| compound | space group | system | method | remark | result |
|---|---|---|---|---|---|
| BiTa₆Sb | Pm3̄, no. 200 | - | ML-PBEsol with spin–orbit coupling | - | phonon-limited resistivity at 300 K 78 μΩ cm |
| BeTi₄Sr₃F₂₄ | P1̄, no. 2 | - | ML-hybrid DFT (HSE06) | - | electronic permittivity 2.33 |
| film of Er on Cd₂SeTe(001) | - | - | ML-DFT (r2SCAN) | - | interface energy -2.60 J/m² |
| BeCdSn2As4 | I-4 | O on As's site | ML-hybrid DFT (HSE06) | further charges may be stable | transition level above valence band (+1/0) 0.12 eV |